Estimated by a model fitted to DFT

fcc Cu(110)/orthorhombic ZnSb(010) stack by ML-r²SCAN+rVV10 (remark: this method failed a lab check: work of separation) => work of separation (WoS) 1.9 J/m²
orthorhombic PtGe₂(110)/hexagonal NbSe₂(0001) stack by ML-r²SCAN+rVV10 => work of separation (WoS) 0.6 J/m²
Ccce AuSn4(010) on F-43m CdTe(100) by ML-r²SCAN+rVV10 (remark: this method failed a lab check: work of separation) => work of separation (WoS) 0.5 J/m²
orthorhombic SnS(100)/cubic GaN(110) stack by ML-r²SCAN+rVV10 => work of separation (WoS) 0.9 J/m²
δ-Ni₂Si(001)/orthorhombic TiSi(110) stack by ML-r²SCAN+rVV10 => work of separation (WoS) 3.9 J/m²
β-Ta₂N(101̄0)/trigonal Ti₂O(011̄1) stack by ML-r²SCAN+rVV10 => work of separation (WoS) 3.5 J/m²
orthorhombic TiGe₂(010)/hexagonal Cr₂AlC(0001) stack by ML-r²SCAN+rVV10 => work of separation (WoS) 4.2 J/m²
Zr(0001) on top of B-ended rhenium diboride-structured ReB₂(0001) by ML-r²SCAN+rVV10 (remark: this method has passed no lab check, and failed one on pairs that react) => interfacial cleavage energy 4.9 J/m²
orthorhombic TiSi(001)/tetragonal Ba₂ZrO₄(110) stack by ML-r²SCAN+rVV10 (remark: this method failed a lab check: work of separation) => work of separation (WoS) 1.5 J/m²
delafossite PtCoO₂(0001)/cubic Nb₃Sn(111) stack by ML-r²SCAN+rVV10 => work of separation (WoS) 5.9 J/m²
orthorhombic SrBi₂Ta₂O₉(100)/cubic MgAl₂O₄(110) stack by ML-r²SCAN+rVV10 => work of separation (WoS) 2.1 J/m²
P-3m1 Ti2O(0001) on I-42m Cu2ZnGeS4(001) by ML-r²SCAN+rVV10 (remark: this method failed a lab check: work of separation) => work of separation (WoS) 3.5 J/m²
fcc Co(110)/tetragonal Y₂BiO₂(101) stack by ML-r²SCAN+rVV10 => work of separation (WoS) 1.6 J/m²
half-Heusler LiAlGe(110)/tetragonal CdSnAs₂(110) stack by ML-r²SCAN+rVV10 => work of separation (WoS) 1.7 J/m²
cubic PdCu₃(100)/rhombohedral NaErS₂(101̄4) stack by ML-r²SCAN+rVV10 (remark: this method failed a lab check: work of separation) => work of separation (WoS) 1.3 J/m²
cubic LuRh₂(110)/hexagonal LaGa₂(0001) stack by ML-r²SCAN+rVV10 => work of separation (WoS) 3.7 J/m²
fcc Pt(100)/hexagonal YCu₅(101̄0) stack by ML-r²SCAN+rVV10 => work of separation (WoS) 4.9 J/m²
bcc Cr(111)/triclinic HfZrO₄(001) [baddeleyite (001)] stack by ML-r²SCAN+rVV10 (remark: this method failed a lab check: work of separation) => work of separation (WoS) 2.2 J/m²
cubic GaAs(111)A/cubic GaP(111)B stack by ML-r²SCAN+rVV10 => work of separation (WoS) 2.5 J/m²
cubic ScAl₃(110)/orthorhombic Co₂Si(101) stack by ML-r²SCAN+rVV10 => work of separation (WoS) 3.9 J/m²
hexagonal AuSn(101̄1)/β-Mn-type Mo₃Al₂C(100) stack by ML-r²SCAN+rVV10 => work of separation (WoS) 2.7 J/m²
cubic NbC(100)/orthorhombic FeAl₃Si₂(100) stack by ML-r²SCAN+rVV10 => work of separation (WoS) 1.6 J/m²
CsCl-type PrHg(100)/monoclinic Bi₂Se₃O₁₀(100) stack by ML-r²SCAN+rVV10 (remark: this method failed a lab check: work of separation) => work of separation (WoS) 5.1 J/m²
La(111) on top of zabuyelite-structured Li₂CO₃(001) by ML-r²SCAN+rVV10 (remark: this method failed a lab check: a work of adhesion's change between two substrates) => interfacial cleavage energy 0.5 J/m²